{"compound": "thallium silver bismuth fluoride TlAgBiF6", "space_group": "Cmmm, #65", "method": "ML-HSE06", "predicted smallest valence-to-conduction band separation at the same k-point [eV]": 2.5}
{"compound": "CaI2OTc", "space_group": "Pmc21, #26", "method": "ML-HSE06", "predicted smallest valence-to-conduction band separation at the same k-point [eV]": 2.1}